Throughout this document, values are a machine-learned model's estimates of what the named functional would produce, not calculations or measurements. Some random noise has been added.

For the binding energy (positive if they attract) (between neutral defects) of a cadmium-for-silicon substitution complexed with a niobium-for-hafnium substitution in HfSiO4 (#141), ML-predicted DFT-HSE06 yields about 6.0 eV.
Entry for a nearest-neighbor Sb_N–N_i pair in h-boron nitride: ML-predicted DFT-HSE06 binding energy for neutral pair from neutral constituents (positive means attraction) = 4.4 eV.
For Te replacing N complexed with vanadium replacing Ga in alpha-gallium(III) nitride, the Eb for neutral defects (isolated defects minus complex) at the ML-predicted DFT-HSE06 level of theory is 0.3 eV.
Method: ML-predicted DFT-HSE06; property: binding energy (positive if they attract) (between neutral defects); structure: the F(Te)–Ti(Zn) complex in cubic zinc telluride; value: 1.7 eV.
As for the (Mnᵢ–Sb_O) defect complex in rhombohedral perovskite AlLaO₃, the binding energy (positive if they attract) (between neutral defects) with ML-predicted DFT-HSE06 comes out at 3.9 eV.
